crystal	space group	theory	estimated least direct gap with spin-orbit coupling [eV]
PaAgO3	Cmcm	ML-HSE06	3.52
VCuNiGe2BiS8	P-1	ML-HSE06	1.46
NiCuO2	Pmna	ML-r2SCAN	1.07
Ca2K2SeO6	C2/m	ML-r2SCAN	2.92
ScTeO3F	P1	ML-HSE06	4.83
ordered FrI0.5Br0.5	R-3m	ML-r2SCAN+rVV10	3.71
Cu2SiS3	Fdd2	ML-HSE06	2.33
SrSeO3	P21/c	ML-r2SCAN	4.95
AgTl(CO3)2	C2/c	ML-r2SCAN	1.17
C14H12IAg3O6	P-1	ML-r2SCAN+rVV10	2.40
Rb2KScCl6	R3	ML-r2SCAN+rVV10	4.57
LiNiPaS3	P21/m	ML-r2SCAN	0.28
V2Sr3O6	C2/c	ML-HSE06	2.72
Bi2Si2O7	P-1	ML-HSE06	4.02
CdLiSb5Se2	P-1	ML-r2SCAN	0.57
Cr2Si2Ge12S19	R-3	ML-r2SCAN+rVV10	1.15